Estimates for ideal, clean interfaces

According to ML-r2SCAN+rVV10, orthorhombic MoP₂ (010) with a hexagonal NbSi₂ (0001) overlayer has a work of separation of 2.05 J m-2.

At the ML-r2SCAN+rVV10 level, cubic CoSi₂ (111) with a hexagonal NdGa₂ (0001) overlayer shows a work of separation of 2.83 J m-2.

At the ML-r2SCAN+rVV10 level, tetragonal MnGa (001) with a WC-type MoP (0001) overlayer shows a work of separation of 4.55 J m-2.

According to ML-r2SCAN+rVV10, the Li (110)/SiC (110) (zinc blende type) interface (remark: this method failed its lab check) has a work of separation of 2.27 J m-2.

At the ML-r2SCAN+rVV10 level, L12 NbIr₃ (100) with a cubic YZn (110) overlayer shows a work of separation of 4.58 J m-2.

At the ML-r2SCAN+rVV10 level, Pa-3 RuTe2(110) on Fd-3m Si(110) shows a work of separation of 1.98 J m-2.

At the ML-r2SCAN+rVV10 level, Ce(001) on KCl(110) (rock salt structure) (remark: this method failed a lab check: a work of adhesion's change between two substrates) shows a work of separation of 0.53 J m-2.

According to ML-r2SCAN+rVV10, orthorhombic Bi₂TeO₅ (100) with a monoclinic Al₂O₃ (100) overlayer has a work of separation of 0.5 J m-2.

According to ML-r2SCAN+rVV10, Mg(0001) on MoSi2(101) (molybdenum disilicide structure) (remark: this method has passed no lab check, and failed one on pairs that react) has a work of separation of 2.08 J m-2.

According to ML-r2SCAN+rVV10, cubic Ca (100) with a hexagonal MgB₂ (10-11) overlayer has a work of separation of 1.76 J m-2.

According to ML-r2SCAN+rVV10, fcc Au (100) with a cubic LaRu₂ (100) overlayer has a work of separation of 2.96 J m-2.

According to ML-r2SCAN+rVV10, orthorhombic La₃TaO₇ (110) with a rhombohedral RbErO₂ (10-14) overlayer has a work of separation of 1.25 J m-2.

At the ML-r2SCAN+rVV10 level, cubic MnS (100) with a hexagonal CdSe (11-20) overlayer shows a work of separation of 0.53 J m-2.

According to ML-r2SCAN+rVV10, Zn(0001) on MgB2(10−11) (aluminium diboride structure) (remark: this method has passed no lab check, and failed one on pairs that react) has a work of separation of 1.66 J m-2.

According to ML-r2SCAN+rVV10, Pm-3m ThRh3(100) on I4/m Ga2Te5(121) (remark: this method failed a lab check: work of separation) has a work of separation of 3.09 J m-2.

At the ML-r2SCAN+rVV10 level, cubic RuGe (100) with a tetragonal W₅Si₃ (100) overlayer (remark: this method failed a lab check: work of separation) shows a work of separation of 3.38 J m-2.

At the ML-r2SCAN+rVV10 level, cubic InSb (111)A with a cubic CdTe (111)A overlayer shows a work of separation of 0.67 J m-2.

At the ML-r2SCAN+rVV10 level, Pm-3m Ni3Si(110) on P-31m Li2ZrF6(10-10) (remark: this method failed a lab check: work of separation) shows a work of separation of 0.63 J m-2.

At the ML-r2SCAN+rVV10 level, cubic Ir (100) with a hexagonal Sc₅Ge₃ (10-10) overlayer shows a work of separation of 5.16 J m-2.

At the ML-r2SCAN+rVV10 level, the Pd (111)/ilmenite-type ZnTiO₃ (10−14) interface (remark: this method failed a lab check: a work of adhesion's change between two substrates) shows a work of separation of 1.22 J m-2.

At the ML-r2SCAN+rVV10 level, bcc Nb (100) with a L12 NbIr₃ (100) overlayer shows a work of separation of 5.58 J m-2.

At the ML-r2SCAN+rVV10 level, tetragonal Cs₂HgO₂ (001) with a cubic SrTiO₃ (100) overlayer shows a work of separation of 0.38 J m-2.

At the ML-r2SCAN+rVV10 level, orthorhombic HfSi (001) with a bcc Na (110) overlayer shows a work of separation of 1.03 J m-2.

At the ML-r2SCAN+rVV10 level, Pnma Ir2Si(100) on I4/mmm Pt2Si(100) shows a work of separation of 3.93 J m-2.

According to ML-r2SCAN+rVV10, hexagonal BeO (11-20) with a hexagonal ZrB₂ (10-11) overlayer (remark: this method failed a lab check: work of separation) has a work of separation of 0.69 J m-2.

At the ML-r2SCAN+rVV10 level, Pm-3m LaSn3(110) on Fm-3m BaSe(100) (remark: this method failed a lab check: work of separation) shows a work of separation of 0.67 J m-2.

At the ML-r2SCAN+rVV10 level, D022 NbGa₃ (001) with an orthorhombic CoGe₂ (201) overlayer shows a work of separation of 2.61 J m-2.

At the ML-r2SCAN+rVV10 level, P63/mmc Zn(0001) on Fm-3m Ir(110) shows a work of separation of 4.12 J m-2.

At the ML-r2SCAN+rVV10 level, Pm-3m HoRh(110) on Pm-3m VRh3(110) shows a work of separation of 3.97 J m-2.

According to ML-r2SCAN+rVV10, I4/mmm Ba2ZrO4(001) on Pnma YF3(010) has a work of separation of 0.41 J m-2.

At the ML-r2SCAN+rVV10 level, rhombohedral TiNb₃O₆ (10-11) with an orthorhombic Bi₂S₃ (100) overlayer shows a work of separation of 0.49 J m-2.

At the ML-r2SCAN+rVV10 level, hexagonal AuSn (10-11) with a rutile RuO₂ (110) overlayer shows a work of separation of 1.78 J m-2.